Estimates, from a fitted model

Columns: ML-estimated incompressibility [GPa]; ML-estimated enthalpy of formation [eV/atom]
Os2Cu2O7: 182 -0.98
Sn3P4: 47.1 -0.15
MgSi: 61 -0.10
Hf4N5: 231 -1.81
Zr4Fe2O: 151 -0.98
Al5CoGd: 94 -0.46
Mo3Ni2O: 293 -0.47
Al2Dy2CaO7: 185 -3.68